Q: What does ML-r²SCAN+rVV10 give for the PbTe(110) (Fm-3m)/LaNi2(100) (Fd-3m) interface (remark: this method failed a lab check)?
A: The interfacial work of separation is 1.89 J/m².

Task: estimate the ML-r²SCAN+rVV10 result for the Rb2PtS2(011) (Immm)/CaS(100) (Fm-3m) interface (remark: this method failed a lab check).
Answer: interfacial work of separation 0.38 J/m²

Task: estimate the ML-r²SCAN+rVV10 result for P63/mmc Pt2Si3(10-10) on F-43m BeSe(100) (remark: this method failed a lab check).
Answer: interfacial work of separation 0.96 J/m²

Task: estimate the ML-r²SCAN+rVV10 result for the ErSb(100) (Fm-3m)/RuAl(110) (Pm-3m) interface, fit 2 (remark: this method failed a lab check).
Answer: interfacial work of separation 2.38 J/m²

Task: estimate the ML-r²SCAN+rVV10 result for the P(010) (Cmce)/LaAlO3(01-12) (R-3c) interface, fit 3 (remark: this method failed a lab check).
Answer: interfacial work of separation 0.66 J/m²

Task: estimate the ML-r²SCAN+rVV10 result for the SrBi2O4(100) (C2/m)/BaTiO3(210) (P4mm) interface, fit 2 (remark: this method failed a lab check).
Answer: interfacial work of separation 0.76 J/m²

Task: estimate the ML-r²SCAN+rVV10 result for Pnma CoB(110) on F-43m CdS(100), fit 2 (remark: this method failed a lab check).
Answer: interfacial work of separation 1.95 J/m²

Q: What does ML-r²SCAN+rVV10 give for the Ta(110) (Im-3m)/Pt2Si(101) (I4/mmm) interface (remark: this method failed a lab check)?
A: The interfacial work of separation is 4.10 J/m².

Q: What does ML-r²SCAN+rVV10 give for Cmcm InVO4(001) on Fm-3m TiC(100) (remark: this method failed a lab check)?
A: The interfacial work of separation is 1.34 J/m².

Task: estimate the ML-r²SCAN+rVV10 result for the NbAs2(20-1) (C2/m)/TiPtGe(110) (F-43m) interface (remark: this method failed a lab check).
Answer: interfacial work of separation 2.50 J/m²

Q: What does ML-r²SCAN+rVV10 give for R-3c Zr3O(0001) on Pmmn RuB2(001) (remark: this method failed a lab check)?
A: The interfacial work of separation is 5.16 J/m².

Task: estimate the ML-r²SCAN+rVV10 result for the PbS(110) (Fm-3m)/NbTe4(110) (P4/mcc) interface (remark: this method failed a lab check).
Answer: interfacial work of separation 0.47 J/m²